Task: estimate the ML-r²SCAN+rVV10 result for cubic Na3AcS3 (P2_13, cubic).
Answer: electron band mass 0.66 mₑ

Q: What does ML-r²SCAN+U+rVV10 give for monoclinic CoBr2·4H2O (P2_1/c, monoclinic)?
A: The electron band mass is 38 mₑ.

Q: What does ML-r2SCAN give for triclinic NaLi3Fe5Mo2P3O20 (P-1, triclinic)?
A: The electron band mass is 8.2 mₑ.

Q: What does ML-r²SCAN+rVV10 give for C15H22O2 (P21)?
A: The electron band mass is 7.7 mₑ.

Task: estimate the ML-r²SCAN+rVV10 result for triclinic CsKAgAs (P-1, triclinic).
Answer: electron band mass 0.38 mₑ

Task: estimate the ML-r²SCAN+rVV10 result for AgGaCl4 (I-4).
Answer: electron band mass 0.48 mₑ

Q: What does ML-r2SCAN give for tetragonal Ba5Ca6Zr6NpO25 (P4/mmm, tetragonal)?
A: The electron band mass is 4.6 mₑ.

Task: estimate the ML-r²SCAN+U result for trigonal EuSnF4 (P3m1, trigonal).
Answer: electron band mass 0.69 mₑ

Task: estimate the ML-r²SCAN+rVV10 result for triclinic C7H8BrCuNO (P-1, triclinic).
Answer: electron band mass 8.3 mₑ

Q: What does ML-r²SCAN+U give for cubic LaFe3Bi4O12 (Im-3, cubic)?
A: The electron band mass is 11.3 mₑ.

Q: What does ML-r²SCAN+U+rVV10 give for monoclinic Fe3TeI5 (Cm, monoclinic)?
A: The electron band mass is 5.2 mₑ.

Task: estimate the ML-r2SCAN result for monoclinic Lu2WO6 (P2/c, monoclinic).
Answer: electron band mass 5.5 mₑ